Estimates only: a machine-learned model predicted what each named method would give, and no value below is a calculation or measurement. Some random noise has been added.

Estimated HSE06 hybrid DFT puts the complex binding energy for neutral pair from neutral constituents (energy released on pairing) for a complex of a missing B atom and the S interstitial in cubic BAs at 4.8 eV.
Here the complex binding energy for neutral pair from neutral constituents (energy released on pairing) for the (Mn_i–Ta_i) defect complex in hexagonal BN is given by estimated HSE06 hybrid DFT as about 1.9 eV.
The estimated HSE06 hybrid DFT result for the pair binding energy (positive means attraction) for neutral pair from neutral constituents of a defect pair of interstitial sodium and interstitial palladium in alpha-gallium nitride is 2.51 eV.
Q: What is the estimated HSE06 hybrid DFT binding energy (positive if they attract) (between neutral defects) for a pair made of iron substituting for strontium and zirconium substituting for titanium (Fe(Sr)–Zr(Ti)) in tetragonal SrTiO3? A: about 0.9 eV.
The short answer is that the estimated HSE06 hybrid DFT Eb for neutral defects (energy released on pairing) for a Si–Hf defect pair (Si_N–Hf_i) in 2H-aluminum nitride is 4.97 eV.
Q: What is the estimated HSE06 hybrid DFT pair binding energy (energy released on pairing) for neutral defects for Cu on Ti's site next to F on O's site in tetragonal SrTiO3 (I4/mcm)? A: 3.5 eV.
Density functional theory with estimated HSE06 hybrid DFT puts the pair binding energy (neutral defects, energy cost of separating the pair) for a pair made of the O self-interstitial and B in an interstitial position in beta-gallium oxide (C2/m) at 3.8 eV.
System: an extra Ni atom on the monolayer and the H adatom in adjacent positions in the monolayer MoTe2 lattice; functional: estimated HSE06 hybrid DFT; pair binding energy (neutral charge states, negative if unbound): 1.09 eV.
The estimated HSE06 hybrid DFT complex binding energy for neutral pair from neutral constituents (> 0 is attractive) for beryllium substituting for boron adjacent to gallium substituting for boron (BeB–GaB) in zincblende BN is 1.48 eV.
Q: What is the estimated HSE06 hybrid DFT association energy for neutral defects (isolated defects minus complex) for a vacancy–Sr defect pair (Vac_{O}–Sr_{Si}) in sinoite (disilicon dinitride oxide)? A: 5.1 eV.
